ML-r2SCAN+rVV10 gives the tetragonal ZnSnP₂(100)/cubic YSe(100) interface (remark: this method failed a lab check) a W_sep of 1.30 J/m2.
ML-DFT (r2SCAN) predicts that amorphous Si94Al6 oxynitride with 60% N (remark: a learned potential made the glass) has an ε_s of 6.95.
ML-DFT (r2SCAN) predicts that Zn₂Ru₂TaC [P4/mmm, #123] has a formation energy from the elements of -0.17 eV atom⁻¹.
ML-r2SCAN+rVV10 with HSE06 band edges gives La(001) on SnO2(110) (rutile structure) an n-type Schottky barrier height of -0.60 eV.
ML-r2SCAN+rVV10 predicts that amorphous zirconium-tellurium-selenium (17 at.% Zr, 66 at.% Te and 17 at.% Se) (remark: a learned potential made the glass) has a gravimetric density of 5.40 g cm⁻³.
ML-hybrid DFT (HSE06) gives gadolinium oxyhydroxide [P2₁/m, #11] an ion-clamped dielectric constant of 3.47.
ML-DFT (r2SCAN) gives a SrCuO₂(101) slab [I4₁/amd, #141] a surface energy per unit area of 0.95 J/m2.
ML-r2SCAN+rVV10 gives the Ti₂CCl₂–monolayer WSSe (S side down) interface an unrelaxed work of separation W_sep of 0.29 J/m2.
ML-r2SCAN+rVV10 with HSE06 band edges gives the trigonal SiO₂(101̄0)/rhombohedral B₆P(101̄1) heterointerface a valence-band edge of SiO₂ above that of B₆P of -2.98 eV.
ML-DFT (r2SCAN) gives a-Al-La-Ti-O (cation ratio Al:La:Ti = 67:29:4) (remark: a learned potential made the glass) a form. energy of -3.32 eV atom⁻¹.
ML-DFT (r2SCAN) predicts that In₂Au₄Na [I4/mmm, #139] has a bulk elastic modulus of 82 GPa.
ML-r2SCAN+U predicts that Li9Mn2Nb3SO18 [P1] has a hole mass of 9.0 m_e.